Estimated by a model fitted to DFT

{"formula": "Ba2ZnAs2(010) (Ibam) on a SnO2(110) (P4_2/mnm) substrate", "xc": "ML-predicted r²SCAN+rVV10", "work of separation [J/m²]": 1.3}
{"formula": "Ga(010) on a B2O3(01−11) (trigonal boria structure) substrate", "xc": "ML-predicted r²SCAN+rVV10", "remark": "this method failed a lab check: a work of adhesion's change between two substrates", "work of separation [J/m²]": 0.2}
{"formula": "P21/m HfSe3(001) on R-3c LaAlO3(11-20)", "xc": "ML-predicted r²SCAN+rVV10", "work of separation [J/m²]": 0.4}
{"formula": "Na(110) on MoSi2(001) (molybdenum disilicide structure)", "xc": "ML-predicted r²SCAN+rVV10", "remark": "this method has passed no lab check, and failed one on pairs that react", "work of separation [J/m²]": 1.4}
{"formula": "P-3m1 Cs2PtC2(10-10) on Fd-3m ZnGa2O4(111)", "xc": "ML-predicted r²SCAN+rVV10", "work of separation [J/m²]": 1.7}
{"formula": "Ru(10-11) (P6_3/mmc) on an Ag2F(10-10) (P-3m1) substrate", "xc": "ML-predicted r²SCAN+rVV10", "work of separation [J/m²]": 2.2}
{"formula": "Ru(10-10) (P6_3/mmc) on an YNbO4(010) (C2/c) substrate", "xc": "ML-predicted r²SCAN+rVV10", "remark": "this method failed a lab check: work of separation", "work of separation [J/m²]": 1.2}
{"formula": "Mo(110) (Im-3m) on a Ta3B2(100) (P4/mbm) substrate", "xc": "ML-predicted r²SCAN+rVV10", "work of separation [J/m²]": 5.3}
{"formula": "Fm-3m Au(100) on F-43m CuI(110)", "xc": "ML-predicted r²SCAN+rVV10", "remark": "this method failed a lab check: work of separation", "work of separation [J/m²]": 0.9}
{"formula": "NbP(103) (I4_1md) on an OsAl2(101) (I4/mmm) substrate", "xc": "ML-predicted r²SCAN+rVV10", "remark": "this method failed a lab check: work of separation", "work of separation [J/m²]": 2.7}
{"formula": "Sc5Ge3(10-10) (P6_3/mcm) on a V3B2(201) (P4/mbm) substrate", "xc": "ML-predicted r²SCAN+rVV10", "work of separation [J/m²]": 3.9}
{"formula": "MoC(10-11) (P-6m2) on a RuAl(111) (Pm-3m) substrate", "xc": "ML-predicted r²SCAN+rVV10", "work of separation [J/m²]": 5.1}
{"formula": "R-3m RbLuS2(10-14) on R-3m Sr2NI(10-14)", "xc": "ML-predicted r²SCAN+rVV10", "work of separation [J/m²]": 1.1}
{"formula": "Pbam Ru5Si3(100) on P42/nmc ZrO2(101)", "xc": "ML-predicted r²SCAN+rVV10", "remark": "this method failed a lab check: work of separation", "work of separation [J/m²]": 1.7}
{"formula": "I4/m Ta4N5(100) on P63/mmc Ta2GaC(0001)", "xc": "ML-predicted r²SCAN+rVV10", "work of separation [J/m²]": 3.8}
{"formula": "Ta2AlC(0001) (P6_3/mmc) on a Ta(110) (Im-3m) substrate", "xc": "ML-predicted r²SCAN+rVV10", "work of separation [J/m²]": 5.9}
{"formula": "In(001) (I4/mmm) on a NiSb2(101) (Pnnm) substrate", "xc": "ML-predicted r²SCAN+rVV10", "work of separation [J/m²]": 1.2}
{"formula": "PtSi(100) (Pnma) on a SrIn2P2(0001) (P6_3/mmc) substrate", "xc": "ML-predicted r²SCAN+rVV10", "remark": "this method failed a lab check: work of separation", "work of separation [J/m²]": 2.3}
{"formula": "ZnO(10-10) (P6_3mc) on a BaAu2O4(100) (I4_1/a) substrate", "xc": "ML-predicted r²SCAN+rVV10", "work of separation [J/m²]": 1.7}
{"formula": "TaSi2(0001) (P6_422) on a MnTe(10-12) (P6_3/mmc) substrate", "xc": "ML-predicted r²SCAN+rVV10", "remark": "this method failed a lab check: work of separation", "work of separation [J/m²]": 1.6}
{"formula": "InPO4(011) (Cmcm) on a Ge2ON2(110) (Cmc2_1) substrate", "xc": "ML-predicted r²SCAN+rVV10", "work of separation [J/m²]": 1.5}
{"formula": "Cr(110) on NbSi2(0001) (C40 structure)", "xc": "ML-predicted r²SCAN+rVV10", "remark": "this method has passed no lab check, and failed one on pairs that react", "work of separation [J/m²]": 4.4}
{"formula": "Ti2C(111) (Fd-3m) on an InAs(110) (F-43m) substrate", "xc": "ML-predicted r²SCAN+rVV10", "remark": "this method failed a lab check: work of separation", "work of separation [J/m²]": 2.8}
{"formula": "R-3m KSmS2(0001) on P-3m1 Ge2As2Te5(0001)", "xc": "ML-predicted r²SCAN+rVV10", "work of separation [J/m²]": 0.3}
{"formula": "Ag(110) (Fm-3m) on an YPd3(111) (Pm-3m) substrate", "xc": "ML-predicted r²SCAN+rVV10", "work of separation [J/m²]": 2.3}
{"formula": "Pm-3m YZn(111) on Pm-3n V3Ge(111)", "xc": "ML-predicted r²SCAN+rVV10", "work of separation [J/m²]": 3.2}
{"formula": "Cmcm Pd3Te2(010) on Pnma PdGe(011)", "xc": "ML-predicted r²SCAN+rVV10", "work of separation [J/m²]": 1.9}
{"formula": "Fd-3m Lu2Sn2O7(110) on Pnma ScAlO3(001)", "xc": "ML-predicted r²SCAN+rVV10", "work of separation [J/m²]": 1.4}
{"formula": "La(111) on an Y2SiO5(001) (X2 oxyorthosilicate structure) substrate", "xc": "ML-predicted r²SCAN+rVV10", "remark": "this method failed a lab check: a work of adhesion's change between two substrates", "work of separation [J/m²]": 1.4}
{"formula": "La2Pd2O5(100) (P4_2/m) on a CaF2(111) (Fm-3m) substrate", "xc": "ML-predicted r²SCAN+rVV10", "work of separation [J/m²]": 0.7}
{"formula": "NiAl(110) (Pm-3m) on a SrSn(111) (Cmcm) substrate", "xc": "ML-predicted r²SCAN+rVV10", "work of separation [J/m²]": 1.5}
{"formula": "Cu2MgSiS4(010) (Pmn2_1) on a NiBr2(0001) (R-3m) substrate", "xc": "ML-predicted r²SCAN+rVV10", "work of separation [J/m²]": 0.3}